Estimated by a model fitted to DFT

Formula  Space group  Case  Theory  Remark  Result
hexagonal BN  -  nearest-neighbour pair of Hf on the B sublattice and one Al atom in place of a host B atom  estimated HSE06  shallow levels aren't counted  position of the 0/-1 level above the VBM 4.1 eV
α-quartz SiO2  -  P on O's site next to interstitial Li  ML-estimated HSE06  shallow levels aren't counted  transition level above valence band (0/-2) 7.44 eV
beta-Ga2O3  C2/m  complex of Mo on the Ga site and a Fe_i interstitial  ML-HSE06  shallow levels aren't counted  +2/+1 ionization level above the VBM 2.54 eV
β-Si3N4  -  Ba_Si substitutional defect as a nearest neighbour of a vacancy on the N sublattice  ML-estimated HSE06  shallow levels aren't counted  +2/+1 level relative to the VBM 0.7 eV
α-Al2O3  R-3c  nearest-neighbor pair of Zr at an Al site and Fe substituting for Al  ML-HSE06  shallow levels aren't counted  transition level above valence band (-1/-2) 7.24 eV
zinc-blende SiGe  F-43m  interstitial H as a nearest neighbour of substitutional S on the Si site, an ordered alloy  ML-predicted HSE06  shallow levels aren't counted  energy of the 0/-1 transition above the valence band top 1.01 eV
monoclinic HfO2  -  Ba occupying one Hf site immediately neighbouring Cu occupying one Hf site  ML-HSE06  shallow levels aren't counted  energy of the -1/-2 transition above the valence band top 1.89 eV
α-quartz GeO2  P3121  complex of the Ti-on-Ge substitution and the Y-on-Ge substitution at nearest-neighbour separation  surrogate HSE06  shallow levels aren't counted  energy of the +2/+1 transition above the valence band top 0.41 eV
zinc-blende ZnSe  -  beryllium atom occupying a zinc site next to titanium replacing a zinc atom  ML-HSE06  shallow levels aren't counted  ε(+2/+1) above the valence band maximum 0.97 eV
germanium  -  Si-on-Ge substitution next to a single Cl interstitial  estimated HSE06  shallow levels aren't counted  transition level for +1/0 relative to the VBM 0.7 eV
MgO  Fm-3m  titanium replacing a magnesium atom next to a Cr_i interstitial  ML-predicted HSE06  shallow levels aren't counted  +1/0 charge-state transition energy above the VBM 5.04 eV
C  Fd-3m  nearest-neighbour pair of the B_C substitutional defect and H at an interstitial site  ML-estimated HSE06  shallow levels aren't counted  thermodynamic charge transition level (-1/-2) from the valence band 5.05 eV